Predictions of a model fitted to DFT for materials that may not exist.

## amorphous Sb50Si18Se32
an ML model of a learned potential results
specific mass: 4.84 g cm⁻³

## melt-quenched amorphous Ga35.8La6.8O44.2N13.2
an ML model of a learned potential results
specific mass: 4.79 g cm⁻³

## amorphous Sc63Si28Mg9 oxide
an ML model of a learned potential results
specific mass: 3.38 g cm⁻³

## melt-quenched amorphous Ga18.5La17.6Y7.9O35.8N20.1
an ML model of a learned potential results
specific mass: 5.32 g cm⁻³

## melt-quenched amorphous gallium-arsenic-antimony-sulfur (18 at.% Ga, 24 at.% As, 24 at.% Sb and 34 at.% S)
an ML model of a learned potential results
specific mass: 4.56 g cm⁻³

## melt-quenched amorphous Si16Ta12.4Sr4.2O67.3
an ML model of a learned potential results
specific mass: 4.55 g cm⁻³

## amorphous Ga5Si8Se75Te12
an ML model of a learned potential results
specific mass: 4.18 g cm⁻³

## melt-quenched amorphous Si-Sr-O-N (cation ratio Si:Sr = 87:13, N/(N+O) = 0.29)
an ML model of a learned potential results
specific mass: 2.82 g cm⁻³

## melt-quenched amorphous arsenic-antimony-tellurium-selenium (33 at.% As, 9 at.% Sb, 50 at.% Te and 8 at.% Se)
an ML model of a learned potential results
specific mass: 5.42 g cm⁻³

## amorphous S35Se65
an ML model of a learned potential results
specific mass: 3.38 g cm⁻³

## amorphous As36Ge15Se38Te11
an ML model of a learned potential results
specific mass: 4.44 g cm⁻³

## melt-quenched amorphous Si24.8Sr12.8O62.4
an ML model of a learned potential results
specific mass: 3.09 g cm⁻³

## melt-quenched amorphous Al21.9Si15.9O57.2N5
an ML model of a learned potential results
specific mass: 2.66 g cm⁻³

## amorphous Si31Ga9Te60
an ML model of a learned potential results
specific mass: 4.29 g cm⁻³

## melt-quenched amorphous tantalum-thallium-selenium-sulfur (18 at.% Ta, 12 at.% Tl, 53 at.% Se and 17 at.% S)
an ML model of a learned potential results
specific mass: 5.04 g cm⁻³

## melt-quenched amorphous aluminum-germanium-arsenic-selenium-sulfur (12 at.% Al, 17 at.% Ge, 17 at.% As, 37 at.% Se and 17 at.% S)
an ML model of a learned potential results
specific mass: 3.87 g cm⁻³

## melt-quenched amorphous Si30Ti7O40.9N22
an ML model of a learned potential results
specific mass: 2.77 g cm⁻³

## amorphous Ge10Sb90
an ML model of a learned potential results
specific mass: 5.69 g cm⁻³

## amorphous Ge25As34Se35Sb6
an ML model of a learned potential results
specific mass: 4.62 g cm⁻³

## amorphous Ga13Sb11S76
an ML model of a learned potential results
specific mass: 2.99 g cm⁻³

## melt-quenched amorphous Si17.2Sr12.5La9.4O60.9
an ML model of a learned potential results
specific mass: 4.19 g cm⁻³

## melt-quenched amorphous gallium-arsenic-tellurium-selenium (4 at.% Ga, 5 at.% As, 79 at.% Te and 12 at.% Se)
an ML model of a learned potential results
specific mass: 5.56 g cm⁻³

## melt-quenched amorphous gallium-germanium-silicon-selenium (16 at.% Ga, 5 at.% Ge, 4 at.% Si and 75 at.% Se)
an ML model of a learned potential results
specific mass: 4.16 g cm⁻³

## amorphous Sb96Ca4 oxide
an ML model of a learned potential results
specific mass: 4.35 g cm⁻³